Estimates, from a fitted model

# ML-estimated fundamental gap [eV]
AgCd2AlSe4: 1.86
CdSe0.82S0.18: 1.78
SrNa2GeSe4 (Ama2): 2.75
Cd4TeSe2O: 1.17
Ba6Ru2ON5.97Br0.03: 0.49
RbSb3S5: 1.89
InCd2Na9Ge2S12: 2.98
AlIn2.7Ga0.3P4: 2.02